Predictions of a model fitted to DFT for possibly hypothetical materials.

With ML-r²SCAN+rVV10, we obtain for monolayer ZrSe3 supported on Zn(10-10) an unrelaxed separation energy per unit area of 0.66 J/m2.
With ML-r²SCAN+rVV10, we obtain for monolayer HfS2 supported on TiC(100) an unrelaxed separation energy per unit area of 0.53 J/m2.
Calculations on monolayer Bi2Se3 supported on Sb(0001) with ML-r²SCAN+rVV10 yield an unrelaxed separation energy per unit area of 0.29 J/m2.
Calculations on monolayer WS2 supported on TiS2 with ML-r²SCAN+rVV10 yield an unrelaxed separation energy per unit area of 0.28 J/m2.
Calculations on monolayer PtTe2 supported on VSe2 with ML-r²SCAN+rVV10 yield an unrelaxed separation energy per unit area of 0.32 J/m2.
With ML-r²SCAN+rVV10, we obtain for monolayer GeS supported on V(100) an unrelaxed separation energy per unit area of 5.96 J/m2.
Calculations on monolayer HfSe2 supported on TaS2 with ML-r²SCAN+rVV10 yield an unrelaxed separation energy per unit area of 0.26 J/m2.
Calculations on monolayer SnSe2 supported on Ca2N with ML-r²SCAN+rVV10 yield an unrelaxed separation energy per unit area of 2.68 J/m2.